Properties predicted by machine learning for materials that may not exist (not simulated directly)

With ML-r²SCAN+rVV10, we obtain for Mg(BC4N4)2·6H2O (space group P-1, triclinic) a conduction-band effective mass of 7.2 m₀.
Calculations on BiGaS3 (space group Ama2, orthorhombic) with ML-r²SCAN+rVV10 yield a conduction-band effective mass of 0.45 m₀.
With ML-DFT (r2SCAN), we obtain for BeGa2SnO6 (space group Cm) a conduction-band effective mass of 0.32 m₀.
With ML-r²SCAN+rVV10, we obtain for Ra2WO5 (space group Pnma, orthorhombic) a conduction-band effective mass of 1.54 m₀.
With ML-r²SCAN+rVV10, we obtain for NaPtPS4 (space group R-3, rhombohedral) a conduction-band effective mass of 1.09 m₀.
With ML-DFT (r2SCAN), we obtain for BaFe3AsO7 (space group Cc, monoclinic) a conduction-band effective mass of 8.1 m₀.
With ML-r²SCAN+rVV10, we obtain for Rb2BaNb2O7 (space group I4/mmm, tetragonal) a conduction-band effective mass of 0.51 m₀.
With ML-DFT (r2SCAN), we obtain for Ba3Br2F4 (space group I4/mmm) a conduction-band effective mass of 0.55 m₀.
Calculations on K3ZrNp2SbS12 (space group P21/m) with ML-r²SCAN+rVV10 yield a conduction-band effective mass of 8.1 m₀.
Calculations on CrVMoO7 (space group P-1) with ML-DFT (r2SCAN) yield a conduction-band effective mass of 7.5 m₀.
Calculations on Mg2UCdBi2O9 (space group P-1, triclinic) with ML-DFT (r2SCAN) yield a conduction-band effective mass of 33 m₀.
With ML-r²SCAN+rVV10, we obtain for Cs3Nb2S11 (space group C2/c, monoclinic) a conduction-band effective mass of 6.7 m₀.